ML-r2SCAN on a learned potential's paths gives migration of the lithium interstitial in LiNa3P2O7 (Pmm2) (ion charge: 2, path: the easiest) a barrier height for migration of 0.38 eV.
ML-HSE06 on a learned potential's paths predicts that silver vacancy diffusion in Ag3Ca10Ge4Te3O34 (P-1) (ion charge: 1, path: the easiest) has a barrier height for migration of 1.60 eV.
ML-r2SCAN+rVV10 on a learned potential's paths predicts that Dy migration by the vacancy mechanism in Dy4Er6Hf2S17 (P1) (charge: 2, path: the easiest) has a barrier height for migration of 2.15 eV.
ML-r2SCAN+rVV10 on a learned potential's paths predicts that sodium vacancy diffusion in PtNa2Cl2F2 (P-1) (ion charge: 1, path: the easiest) has a barrier height for migration of 0.53 eV.
ML-r2SCAN on a learned potential's paths gives migration of the silicon interstitial in Fe3SiSb2 (P63/mmc) (path: the easiest) a barrier height for migration of 0.90 eV.
ML-r2SCAN on a learned potential's paths gives tungsten vacancy diffusion in WCs3SeO5F5 (Cm) (ion charge: 1, path: the easiest) a barrier height for migration of 1.85 eV.
ML-HSE06 on a learned potential's paths predicts that oxygen vacancy diffusion in Co3V9Ac3Cs3O35 (Cc) (ion charge: 2, path: the easiest) has a barrier height for migration of 0.89 eV.
ML-HSE06 on a learned potential's paths gives tin vacancy diffusion in zinc-blende SnSi (ion charge: 2, path: the easiest) a barrier height for migration of 0.86 eV.
ML-r2SCAN on a learned potential's paths gives barium vacancy diffusion in barium titanium oxide (Pnma) (ion charge: 2, path: the easiest) a barrier height for migration of 3.71 eV.
ML-r2SCAN+rVV10 on a learned potential's paths gives iron vacancy diffusion in Pb2Ni2Fe3Cd3Th2 (Fm-3m) (ion charge: -2, path: the easiest) a barrier height for migration of 1.30 eV.
ML-r2SCAN on a learned potential's paths gives migration of the bismuth interstitial in Bi2Hf (R-3m) (path: the easiest) a barrier height for migration of 0.29 eV.
ML-r2SCAN on a learned potential's paths predicts that Pt migration by the interstitial mechanism in CaPt3Ge (P4/nmm) (path: the easiest) has a barrier height for migration of 0.84 eV.
ML-HSE06 on a learned potential's paths gives migration of the oxygen interstitial in Ir2CaO4 (Cmcm) (ion charge: -2, path: the easiest) a barrier height for migration of 0.79 eV.
ML-r2SCAN+rVV10 on a learned potential's paths gives In migration by the interstitial mechanism in InGa3Sb4 (P-43m) (charge: 3, path: the easiest) a barrier height for migration of 0.69 eV.
ML-r2SCAN on a learned potential's paths predicts that O migration by the vacancy mechanism in Na5NbAl7O12 (P63/mmc) (charge: -2, path: the easiest) has a barrier height for migration of 1.85 eV.
ML-r2SCAN on a learned potential's paths gives strontium vacancy diffusion in Re3Ti5Sr6Ba2O24 (C2/m) (ion charge: 2, path: the easiest) a barrier height for migration of 3.56 eV.
ML-r2SCAN on a learned potential's paths gives calcium vacancy diffusion in Ni10NbCa (Pmmm) (path: the easiest) a barrier height for migration of 1.39 eV.
ML-r2SCAN on a learned potential's paths gives Hf migration by the vacancy mechanism in Hf5Ga3 (P3) (path: the easiest) a barrier height for migration of 1.24 eV.
ML-r2SCAN on a learned potential's paths gives calcium vacancy diffusion in CaP2 (C2/c) (ion charge: 2, path: the easiest) a barrier height for migration of 1.04 eV.
ML-r2SCAN on a learned potential's paths gives migration of the copper interstitial in CuYSrTe2S (Cmcm) (ion charge: 1, path: the easiest) a barrier height for migration of 0.31 eV.
ML-r2SCAN+rVV10 on a learned potential's paths gives migration of the boron interstitial in Ga3BSe6 (P31m) (ion charge: 2, path: the easiest) a barrier height for migration of 0.83 eV.
ML-r2SCAN on a learned potential's paths gives oxygen vacancy diffusion in AlSeO4 (P21/c) (ion charge: -2, path: the easiest) a barrier height for migration of 0.94 eV.
ML-r2SCAN on a learned potential's paths predicts that palladium vacancy diffusion in Pd15Sc2Ca2 (R-3m) (path: the easiest) has a barrier height for migration of 1.06 eV.
ML-HSE06 on a learned potential's paths gives Y migration by the vacancy mechanism in BaYO(BO3) (P3121) (charge: 2, path: the easiest) a barrier height for migration of 2.31 eV.
ML-r2SCAN on a learned potential's paths gives migration of the calcium interstitial in Ca4SeS3 (P4/mmm) (ion charge: 1, path: the easiest) a barrier height for migration of 0.87 eV.
ML-HSE06 on a learned potential's paths predicts that lanthanum vacancy diffusion in lanthanum yttriate (P63cm) (ion charge: 3, path: the easiest) has a barrier height for migration of 2.44 eV.
ML-HSE06 on a learned potential's paths predicts that Ca migration by the vacancy mechanism in CaNi2TeO6 (C2/c) (charge: 2, path: the easiest) has a barrier height for migration of 1.36 eV.
ML-HSE06 on a learned potential's paths predicts that migration of the aluminum interstitial in Al3GaAs4 (P-43m) (ion charge: 3, path: the easiest) has a barrier height for migration of 1.21 eV.
ML-HSE06 on a learned potential's paths predicts that Sc migration by the vacancy mechanism in ScV3O9 (P21/m) (charge: 3, path: the easiest) has a barrier height for migration of 2.09 eV.
ML-r2SCAN on a learned potential's paths gives Pd migration by the vacancy mechanism in NiPd7 (Fm-3m) (path: the easiest) a barrier height for migration of 0.83 eV.
ML-r2SCAN on a learned potential's paths predicts that barium vacancy diffusion in Ba3BO7P (Cm) (ion charge: 2, path: the easiest) has a barrier height for migration of 1.02 eV.
ML-r2SCAN on a learned potential's paths predicts that oxygen vacancy diffusion in GaMnO3 (Pnma) (ion charge: -2, path: the easiest) has a barrier height for migration of 0.66 eV.